Values estimated by a neural network

With ML-r2SCAN+rVV10, we obtain for BaCa9Sb3Pd7 in P1 a density of 5.3 g/cm³.
Calculations on the In-Sn-Bi compound In2Sn2Bi in R-3m with ML-r2SCAN+rVV10 yield a resistivity times mean free path along worst axis of 10 ×10⁻¹⁶ Ω m².
With ML-r2SCAN+rVV10, we obtain for Sc2CCl2 in R-3m a vibrational free energy (600 K) of -78 meV/atom.
With ML-r2SCAN+rVV10, we obtain for BaGe2NbN5 in Pca21 a Young's modulus of 146 GPa.
With ML-r2SCAN, we obtain for VO(NO4) in Pnma a hole density of states mass of 6 m_e.
Calculations on ScFe17Cu4Si2Ge5 in P1 with ML-r2SCAN yield a lowest plasma frequency of 2.5 eV.
Calculations on the barium neodymium nickel oxide Ba4NdNi3O12 in R-3m (temp. 300 K) with ML-r2SCAN+U yield a lattice thermal diffusivity of 0.8 mm²/s.
Calculations on the rhodium gold germanide Rh2AuGe4 in R-3m with ML-r2SCAN yield a states at Fermi level of 0.39 per eV per atom.